Surrogate-model predictions for possibly hypothetical materials (not first-principles results):

* Fe$_{5}$Al$_{6}$B$_{4}$N$_{15}$ (Pnma): ML-r2SCAN electronic permittivity 7.64